# Neural-network predictions for real and hypothetical materials

ML-r²SCAN+rVV10 predicts that V<sub>Si</sub><sup>0</sup> in Si<sub>2</sub>Te in R-3m, rhombohedral (Si-rich growth conditions) has an energy of formation of 1.21 eV.
ML-r²SCAN+rVV10 predicts that V<sub>Sb</sub><sup>0</sup> in CsFr<sub>2</sub>Sb in Fm-3m, cubic (Sb-rich growth conditions) has an energy of formation of 3.04 eV.